Approximate values from a learned model for possibly hypothetical materials

RuO₂(110) with an Ag(001) overlayer by ML-r²SCAN+rVV10 (remark: this method failed a lab check) => work of separation (WoS) 1.5 J/m²
Ag(001) on Ni2B(101) (CuAl2 structure) by ML-r²SCAN+rVV10 (remark: this method failed a lab check) => work of separation (WoS) 2.7 J/m²
Ti₂N(111) with a Na(110) overlayer by ML-r²SCAN+rVV10 (remark: this method failed a lab check) => work of separation (WoS) 0.9 J/m²
OsB₂(110) with a Sr(001) overlayer by ML-r²SCAN+rVV10 (remark: this method failed a lab check) => work of separation (WoS) 2.4 J/m²
Ta₂C(0001) with a Cd(0001) overlayer by ML-r²SCAN+rVV10 (remark: this method failed a lab check) => work of separation (WoS) 2.9 J/m²
zinc blende-type BN(110) with a Sc(0001) overlayer by ML-r²SCAN+rVV10 (remark: this method failed a lab check) => work of separation (WoS) 3.0 J/m²
rock salt-type TaN(110) with a Mg(0001) overlayer by ML-r²SCAN+rVV10 (remark: this method failed a lab check) => work of separation (WoS) 2.6 J/m²
BeO(112̄0) with an Ag(111) overlayer by ML-r²SCAN+rVV10 (remark: this method failed a lab check) => work of separation (WoS) 0.5 J/m²